Approximate values: calculated results with some random noise added.

The approximate r²SCAN with HSE06 band edges prediction for the φBp of H-terminated diamond(110) with a NbNi3 overlayer (remark: this method failed its lab check) is 1.35 eV.
What does approximate r²SCAN with hybrid band edges give for the hole tunneling barrier of a Mg0.8Si0.2O1.2/4H-SiC gate stack (remark: a learned potential made the glass)? 3.0 eV.
What does approximate r²SCAN+rVV10 with HSE06 band edges give for the φBp of Nb4O5(100) [P4_2/nmc] on Th3Sb4(110) [I-43d] (remark: this method failed a lab check: a barrier's change between two metals on one substrate)? 0.29 eV.
Density functional theory with approximate r²SCAN+rVV10 with HSE06 band edges puts the φBp for 1L PtTe2/TiN(100) (remark: this method failed a lab check: a barrier's change between two contacts, against spectra) at 0.06 eV.
Going by approximate r²SCAN+rVV10 with HSE06 band edges, the φBp for AlTi4N3(0001) [P6_3/mmc] on LaNbO4(22-1) [C2/c] (remark: this method failed a lab check: a barrier's change between two metals on one substrate) should be about 3.86 eV.
When NbN(10-11) [P-6m2] on SnO(001) [P4/nmm] (remark: this method failed a lab check: a barrier's change between two metals on one substrate) is treated with approximate r²SCAN+rVV10 with HSE06 band edges, the φBp is about 0.6 eV.
For reference, the approximate r²SCAN with HSE06 band edges φBp for InP(100) with an ErSi overlayer (remark: this method failed a lab check: a barrier's change between two contacts on one III–V crystal; this method failed a lab check: a barrier's change between two nitrides or other such compounds on Si or Ge; 4f levels left out) is about 1.20 eV.
In the case of Pa(110) [I4/mmm] on MgF2(101) [P4_2/mnm] (remark: this method failed a lab check: a barrier's change between two metals on one substrate), the φBp from approximate r²SCAN+rVV10 with HSE06 band edges is 7.00 eV.
For the φBp of P63/mcm Ti5Si3(0001) on P-3m1 HfS2(0001) (remark: this method failed a lab check: a barrier's change between two metals on one substrate), approximate r²SCAN+rVV10 with HSE06 band edges yields about 2.0 eV.
